ML-r2SCAN+rVV10 predicts that C$_4$H$_{12}$F$_4$O$_6$ (#15) has a m$_e$* of 2.50 mₑ.

ML-r²SCAN gives HgZnAs2 (P42/m) a m$_e$* of 0.243 mₑ.

ML-r2SCAN, without spin-orbit coupling, over all directions predicts that NaO$_3$Pa (#221) has a m$_e$* of 6.7 mₑ.

ML-r2SCAN+rVV10 predicts that B$_9$H$_{10}$N$_4$S$_2$ (#2) has a m$_e$* of 4.0 mₑ.

ML-r²SCAN gives Ag$_2$CO$_3$ (#15) a m$_e$* of 0.64 mₑ.

ML-r²SCAN predicts that Ag$_4$As$_7$PY$_4$Zn$_4$ (#156) has a m$_e$* of 0.46 mₑ.

ML-r²SCAN gives AgCd2BS4 (Pmn21) a m$_e$* of 0.227 mₑ.

ML-r²SCAN predicts that TmNbS4 (I41/a) has a m$_e$* of 1.30 mₑ.

ML-r²SCAN gives Ge$_5$N$_8$Ra$_2$ (#31) a m$_e$* of 0.262 mₑ.

ML-r2SCAN+rVV10 predicts that AsSSn (#2) has a m$_e$* of 0.34 mₑ.

ML-r²SCAN predicts that Lu2O2(SO4) (C2/c) has a m$_e$* of 0.82 mₑ.

ML-r2SCAN+U+rVV10 gives CoMgMn$_5$O$_{12}$ (#42) a m$_e$* of 1.75 mₑ.

ML-r2SCAN+rVV10 gives Br$_{15}$La$_2$Mg$_3$Y (#4) a m$_e$* of 31 mₑ.

ML-r²SCAN predicts that MgO$_6$Ta$_2$ (#200) has a m$_e$* of 0.77 mₑ.

ML-r²SCAN predicts that GeIrO$_6$Rb$_3$ (#167) has a m$_e$* of 14.7 mₑ.

ML-r2SCAN+rVV10 predicts that RaIn2Se4 (I422) has a m$_e$* of 0.30 mₑ.

ML-r2SCAN+rVV10 gives TlRb2KCl6 (R-3) a m$_e$* of 1.14 mₑ.

ML-r²SCAN gives CoIrSb$_2$Zr$_2$ (#6) a m$_e$* of 2.09 mₑ.

ML-r²SCAN predicts that CsK3F4 (Cmmm) has a m$_e$* of 0.50 mₑ.

ML-r2SCAN+U gives MnFeSbO6 (P42nm) a m$_e$* of 2.8 mₑ.

ML-r2SCAN, without spin-orbit coupling, over all directions gives O$_5$Sc$_2$Si (#62) a m$_e$* of 2.51 mₑ.

ML-r2SCAN+U predicts that CoO$_6$Sr$_2$Y (#139) has a m$_e$* of 1.85 mₑ.

ML-r²SCAN gives BaGaMgAsO6 (P1) a m$_e$* of 0.44 mₑ.

ML-r2SCAN+rVV10 gives RbNaSn2As2 (P3m1) a m$_e$* of 0.216 mₑ.